Properties predicted by machine learning for materials that may not exist.

We ran ML-r2SCAN meta-GGA on largely disordered PbAl deposited on a-ZrO2 (remark: a learned potential made the glass) and found that its work of separation with slabs frozen at the interface geometry is 1.48 J/m².